Estimates from a network trained on simulations for materials that may not exist.

| Formula | Symmetry | Case | Theory | Remark | Result |
|---|---|---|---|---|---|
| C15H13ClO7S | P3 | - | ML-r²SCAN+rVV10 | - | E_form -0.3 eV per atom |
| a-Si0.83Al0.09La0.08O1.417N0.332 | - | - | ML-HSE | a learned potential made the glass | estimated bandgap energy with band tails included 4.7 eV |
| scandium in molybdenum at 400 K | - | - | ML-r²SCAN | - | ΔG_seg (bulk → GB) -0.6 eV |
| anti-Ruddlesden–Popper Ca4Bi2O | - | F_i, under the most favorable growth conditions for the defect | ML-r²SCAN+rVV10 with HSE06 band edges | further charges may be stable | formation energy (EF = Eg/2) 1.0 eV |